# Predictions of a model fitted to DFT

Calculations on SrInGaO4 (space group P1) with ML-DFT (r2SCAN) yield a high-frequency dielectric constant ε∞ (r2SCAN) of 3.5.

With ML-DFT (r2SCAN), we obtain for Sr9AsPt3Au10 (space group Pnma) an average linear thermal expansion coefficient at 300 K of 16 ppm/K.

Calculations on the (110) surface plane of Hf2CoMn2 (space group P4/mbm) with ML-DFT (r2SCAN) yield a surface energy σ of 2.1 J/m^2.

Calculations on the (111) surface plane of KSnP3Rh5 (space group Pm-3m) with ML-DFT (r2SCAN) yield an electron work function of 3.8 eV.